Machine-learning estimates, not calculations

Compound & Method & Remark & Work of separation [J/m²] \\
\hline
film of RbF(100) (Fm-3m) on NdS2(010) (P21/c) & surrogate r2SCAN+rVV10 & - & 0.6 \\
Pm-3m ZrRu(110) on Fm-3m NaF(100) & surrogate r2SCAN+rVV10 & this method failed a lab check: work of separation & 0.9 \\